Estimates, from a fitted model

For each compound: ML-estimated band gap energy [eV]; ML-estimated ε_0; ML-estimated Debye temperature Θ_D [kelvins]
Ga0.3In0.7As0.76Sb0.24 = 0.40 15.4 250
Ni0.9Cu0.1Ga2O4 = 3.46 10.6 530
Nb0.92Ta0.08Cu3Se4 = 2.21 6.9 233
Lu2S1.5Se1.5 = 2.63 13.7 237
InGdSn2Te5 = 0.45 48.3 171
Ag2BeK4P2O9 = 3.81 7.5 314
Ge0.94Sn0.06Te = 0.64 101 209
Tl3VTe0.8Se3.2 = 1.18 21.5 121
MgO0.82F0.18 = 7.74 9.3 836
Sc5GeO5 = 1.20 17.1 576
Ge2Te3 = 1.02 19.5 149
HfNd2O5 = 4.81 16.9 388
Ca0.03Mg1.97SiO4 = 8.35 7.1 773
Sn0.75Ca0.25Se (Fm-3m) = 0.69 78 219
BaGa2Sn0.97Ge0.03Se6 = 2.11 13.3 201
Rh5InTlLiSe10 = 0.71 17.1 206
V6Sr3S0.1N8O5.9 = 1.32 14.1 420
C2H4O0.95S0.05N2 = 4.01 4.15 312
MnAlBr4 = 4.37 5.1 142
Sn3K2Te4 = 0.85 24.4 147
FeAs1.41P0.59 = 0.18 32.6 550
Ca0.06Cd0.94BiClO2 = 3.11 17.1 208
PtRbC3O3 = 2.90 5.3 197
MgTi2As2O10 = 3.24 11.8 538